{"compound": "monoclinic RbSc₁₃Zr₆S₃₂", "space_group": "No. 10", "method": "ML-r²SCAN+rVV10", "rigidity modulus [GPa]": 17}
{"compound": "amorphous Ge76Y24 oxide", "method": "ML-DFT-r2SCAN", "remark": "a learned potential made the glass", "formation energy per atom (ΔE_f) [eV per atom]": -2.4}
{"compound": "MgZn3S4", "space_group": "Pm", "system": "(111) surface, from the bulk band edges", "method": "ML-r²SCAN+rVV10", "VBM depth below vacuum [eV]": 6.4}
{"compound": "orthorhombic Pb₂PdO₆(101) slab", "space_group": "No. 58", "method": "an ML model of the study of adsorption in HSE06 (starting from r²SCAN's structures)", "H₂O adsorption energy (HSE06) [eV]": -1.0}